Estimated by a model fitted to DFT

surrogate r2SCAN+rVV10 gives Fm$\bar{3}$m DyH$_{2}$(111) on a Pm$\bar{3}$m HoRh(111) substrate a work of separation per unit area of 2.08 J/m^2.
surrogate r2SCAN+rVV10 predicts that Fm-3m BaSe(100) on Pnma Sr2Sn(100) has a work of separation per unit area of 0.61 J/m^2.